Estimates for ideal, clean interfaces

crystal  theory  remark  interface separation energy [J m⁻²]
Pm-3m CoGa(110) on Pm-3m Ti3AlC(111)  ML-estimated r²SCAN+rVV10  -  3.88
orthorhombic Ru$_2$Si(010)/hexagonal V$_2$AlC(10-10) junction  ML-estimated r²SCAN+rVV10  -  2.81
Fm-3m Rh2P(100) on F-43m CdTe(110)  ML-estimated r²SCAN+rVV10  this method failed a lab check: work of separation  2.36
tetragonal AgGaS$_2$(101)/monoclinic Sb$_2$AsS$_2$(20-1) junction  ML-estimated r²SCAN+rVV10  -  0.44
P-3m1 PtSe2(0001) on P3121 GaPO4(0001)  ML-estimated r²SCAN+rVV10  this method failed a lab check: work of separation  0.32
Fm-3m YP(100) on Cmc21 Rb2Se3(010)  ML-estimated r²SCAN+rVV10  this method failed a lab check: work of separation  0.47
Pnnm CuSe2(101) on R-3m LiCoO2(10-14)  ML-estimated r²SCAN+rVV10  this method failed a lab check: work of separation  1.03
I41/amd Sn(110) on P63/mmc Ti2GaC(0001)  ML-estimated r²SCAN+rVV10  -  3.36
cubic SrO(100)/monoclinic HfZrO$_4$(001) [ferroelectric hafnia (100)] junction  ML-estimated r²SCAN+rVV10  -  1.41
hexagonal Tc(10-11)/cubic MgAg(110) junction  ML-estimated r²SCAN+rVV10  -  3
I4/mcm Mo5Si3(101) on R-3m Sb(01-15)  ML-estimated r²SCAN+rVV10  -  2.33
AlB2-type ThNi$_2$(10-10)/cubic YP(100) junction  ML-estimated r²SCAN+rVV10  -  2.19
orthorhombic BaTiO$_3$(010)/tetragonal CuGaS$_2$(101) junction  ML-estimated r²SCAN+rVV10  -  1.1
CrB-type NiB(111)/monoclinic TaTe$_2$(20-1) junction  ML-estimated r²SCAN+rVV10  -  0.7
hexagonal Ta$_3$AlC$_2$(0001)/monoclinic BaBiO$_3$(001) junction  ML-estimated r²SCAN+rVV10  this method failed a lab check: work of separation  2.37
hexagonal TiB$_2$(10-11)/tetragonal MoSi$_2$(101) junction  ML-estimated r²SCAN+rVV10  -  3.17